Surrogate-model predictions

| Crystal | Theory | Remark | Work of separation [J/m²] |
|---|---|---|---|
| orthorhombic Cu3Sn(001)/orthorhombic AlInN2(010) [wurtzite (10-10)] | estimated r2SCAN+rVV10 | this method failed a lab check: work of separation | 1.87 |
| γ-Sr2GeSe4(100)/orthorhombic Ag2O3(010) | estimated r2SCAN+rVV10 | - | 1.69 |
| NaTl-type LiGa(111)/orthorhombic V6Si5(011) | estimated r2SCAN+rVV10 | - | 1.72 |
| tetragonal Ta2B(101)/trigonal Mg3Nb6O11(10-10) | estimated r2SCAN+rVV10 | this method failed a lab check: work of separation | 3.37 |
| marcasite-type NiSb2(010)/orthorhombic ScGe(111) | estimated r2SCAN+rVV10 | - | 1.29 |
| monoclinic CaGa4O7(100)/chalcopyrite CaGeN2(101) | estimated r2SCAN+rVV10 | - | 2.7 |
| rock-salt InTe(111)/cubic FeNi3(111) | estimated r2SCAN+rVV10 | - | 2 |
| Cmcm VB(111) on I4/mmm Sr2ZnN2(110) | estimated r2SCAN+rVV10 | this method failed a lab check: work of separation | 1.88 |
| orthorhombic PtGe2(101)/perovskite Ti3AlC(100) | estimated r2SCAN+rVV10 | - | 2.74 |
| orthorhombic Ni3B(010)/orthorhombic NbB(001) | estimated r2SCAN+rVV10 | - | 5.64 |
| Ru(0001) on YAlO3(001) (orthorhombic perovskite structure) | estimated r2SCAN+rVV10 | this method failed a lab check: a work of adhesion's change between two substrates | 1.78 |
| γ′-Cu3Al(100)/C15 YRh2(110) | estimated r2SCAN+rVV10 | - | 3.17 |
| α2-Ti3Al(20-21)/orthorhombic PtSi(011) | estimated r2SCAN+rVV10 | - | 3.53 |
| fluorite ThO2(111)/orthorhombic Sr2PdO3(001) | estimated r2SCAN+rVV10 | - | 0.97 |
| orthorhombic ScSi(001)/scheelite-type SrZnF4(001) | estimated r2SCAN+rVV10 | this method failed a lab check: work of separation | 1.42 |
| Pm-3n Nb3Sn(100) on I4/mmm Dy2O2Te(102) | estimated r2SCAN+rVV10 | this method failed a lab check: work of separation | 1.72 |
| W(110)/Li-terminated LiAlO2(101) (γ-LiAlO2 type) interface | estimated r2SCAN+rVV10 | this method failed a lab check: a work of adhesion's change between two substrates | 0.92 |
| cubic PdCu3(110)/tetragonal Ti5Te4(100) | estimated r2SCAN+rVV10 | - | 1.4 |
| Pm-3m FeCo(110) on P6/mmm LaZn5(11-21) | estimated r2SCAN+rVV10 | - | 3.12 |
| rutile CoF2(101)/cubic CrN(100) | estimated r2SCAN+rVV10 | - | 1.69 |
| Ta(110) on Ga2O3(010) (β-gallia structure) | estimated r2SCAN+rVV10 | this method failed a lab check: a work of adhesion's change between two substrates | 3.53 |
| hexagonal NbN(10-11)/cubic Yb(111) | estimated r2SCAN+rVV10 | - | 2.28 |
| orthorhombic Cu2SnTe3(010)/cubic CoSi(110) | estimated r2SCAN+rVV10 | - | 1.5 |
| tetragonal ZrS(001)/tetragonal Cu2ZnGeS4(001) | estimated r2SCAN+rVV10 | this method failed a lab check: work of separation | 1.09 |